Formula	Functional	Remark	Schottky barrier to the conduction band [eV]
diamond(110)/PtGe interface	ML-r2SCAN with HSE06 band edges	this method failed a lab check	4.3
O-terminated diamond(111)/PtIn2 interface	ML-r2SCAN with HSE06 band edges	this method failed a lab check	4.3
α-Ga2O3(11-20)/ScNiSi interface	ML-r2SCAN with HSE06 band edges	this method failed a lab check	0.5
Yb on α-Ga2O3(0001)	ML-r2SCAN with HSE06 band edges	this method failed a lab check	-0.1
CdS(10-10)/PtGe interface	ML-r2SCAN with HSE06 band edges	this method failed a lab check	0.4
TiAl3 on Ga2AsP(110)	ML-r2SCAN with HSE06 band edges	this method failed a lab check	0.9
HfRh3 on BAs(110)	ML-r2SCAN with HSE06 band edges	this method failed a lab check	1.5
BeTe(001)/LuSi interface	ML-r2SCAN with HSE06 band edges	this method failed a lab check	1.4
AlGaN2(10-10)/AuIn2 interface	ML-r2SCAN with HSE06 band edges	this method failed a lab check	2.0
diamond(001)/Pd5B2 interface	ML-r2SCAN with HSE06 band edges	this method failed a lab check	4.4
AlGaAs2(110)/Cu2Sb interface	ML-r2SCAN with HSE06 band edges	this method failed a lab check	1.0
AlN(0001)/Mo3Ge interface	ML-r2SCAN with HSE06 band edges	this method failed a lab check	2.4
diamond(001)/YSe interface	ML-r2SCAN with HSE06 band edges	this method failed a lab check	4.5
3C-SiC(001)/RuAl interface	ML-r2SCAN with HSE06 band edges	this method failed a lab check	0.7
CdZnTe2(001)/SrSi interface	ML-r2SCAN with HSE06 band edges	this method failed a lab check	0.1
Ta2Ni on F-terminated diamond(111)	ML-r2SCAN with HSE06 band edges	this method failed a lab check	0.6
AuSn on AlN(10-10)	ML-r2SCAN with HSE06 band edges	this method failed a lab check	2.7
CdS(10-10)/MoIr interface	ML-r2SCAN with HSE06 band edges	this method failed a lab check	0.1
InAlP2(001)/WNi4 interface	ML-r2SCAN with HSE06 band edges	this method failed a lab check	1.1
MoIr on 4H-SiC(0001)	ML-r2SCAN with HSE06 band edges	this method failed a lab check	1.6
6H-SiC(0001)/Ta5B6 interface	ML-r2SCAN with HSE06 band edges	this method failed a lab check	0.8
Cd2SeTe(001)/PtPb4 interface	ML-r2SCAN with HSE06 band edges	this method failed a lab check	0.1
GaN(10-10)/PdGa5 interface	ML-r2SCAN with HSE06 band edges	this method failed a lab check	1.1
CdS(10-10)/VN interface	ML-r2SCAN with HSE06 band edges	this method failed a lab check	0.2
GaSb(001)/YAu interface	ML-r2SCAN with HSE06 band edges	this method failed a lab check	0.1
CdZnTe2(110)/BaGe interface	ML-r2SCAN with HSE06 band edges	this method failed a lab check	0.2
AlGaN2(000-1)/TiAl3 interface	ML-r2SCAN with HSE06 band edges	this method failed a lab check	1.3
β-Ga2O3(010)/LaIr5 interface	ML-r2SCAN with HSE06 band edges	this method failed a lab check	0.5
Ti3SiC2 on Ge(110)	ML-r2SCAN with HSE06 band edges	this method failed a lab check	0.5
4H-SiC(0001)/NbTe2 interface	ML-r2SCAN with HSE06 band edges	this method failed a lab check	0.6
LaRu2 on GaN(10-10)	ML-r2SCAN with HSE06 band edges	this method failed a lab check	1.2
ZnO(000-1)/Lu5Si3 interface	ML-r2SCAN with HSE06 band edges	this method failed a lab check	-0.1